These notes report only estimates from a machine-learned model of what the named methods would give, not calculations or measurements. Some random noise has been added.

Going by ML-estimated HSE06, the binding energy (positive if they attract) (between neutral defects) for H at an interstitial site next to Pd at an interstitial site in gallium arsenide should be 1.0 eV.
Result for an overlayer of TiN(001) on VB(111) with C impurities at 4.8e14 cm⁻² at the buried interface (remark: this method has passed no lab check, and failed one on pairs that react), ML-estimated r2SCAN+rVV10 level, interfacial work of separation (both surfaces relaxed, impurity retained by the one that binds it more strongly): about 1.4 J/m².
Using ML-estimated HSE06, we find that the binding energy of the complex (neutral pair from neutral constituents, positive = bound) for a defect pair of Fe at the Ge position and Be at the Si position in zinc-blende SiGe (F-43m, ordered alloy) is 0.2 eV.
ML-estimated r2SCAN puts the segregation energy for the Sn-on-Si substitution sitting between the Sn (white tin) film and the Si(111) surface (remark: an idealized interface) at -0.55 eV.
If you need the complex binding energy (neutral pair from neutral constituents, positive means attraction) for the complex formed by an interstitial sulfur atom and an interstitial fluorine atom (S_i–F_i) in m-hafnium dioxide, ML-estimated HSE06 gives about 1.8 eV.
Our ML-estimated HSE06 estimate of the binding energy (positive if they attract) (between neutral defects) for the Pd_i–Na_N complex in sinoite (Si2N2O) is 4.66 eV.
For the interstitial trapping energy (energy before capture minus energy after, neutral charge states throughout) for the defect in diamond-cubic Ge (Fd-3m) made by adding Cu at an interstitial site to the vacancy-dopant cluster Se2V, the ML-estimated HSE06 value is about 2.9 eV.
Going by ML-estimated r2SCAN, the impurity-modified work of separation for the Sr(111)/W-terminated WC(0001) boundary decorated with 1.71 ML of H (remark: not checked against measurements) should be 1.3 J/m².
The ML-estimated r2SCAN interface segregation energy (referenced to the dopant inside the semiconductor, negative if the best interface site attracts it) for substitutional Se on the Ge site at the interface of TaSi2 (CrSi2 type) on Ge(110) (remark: an idealized interface) is -2.5 eV.
Estimated binding energy (positive if they attract) (between neutral defects) for a Pt–vacancy defect pair (Pt_{Ga}–V_{O}) in monoclinic Ga2O3 (ML-estimated HSE06): 0.3 eV.
For a dopant-vacancy complex of composition MgBe3V in diamond-cubic Ge (Fd-3m), the cluster binding energy (isolated neutral vacancy and dopants minus the neutral cluster) at the ML-estimated HSE06 level of theory is 2.6 eV.
According to ML-estimated HSE06, the pair binding energy (positive = bound) for neutral defects for a nearest-neighbor N_O–Cr_Ce pair in fluorite ceria equals about 1.2 eV.
The binding energy (energy released on pairing) for neutral defects for H on As's site next to Ru on Al's site in zinc-blende AlAs (F-43m), according to ML-estimated HSE06, is 1.4 eV.
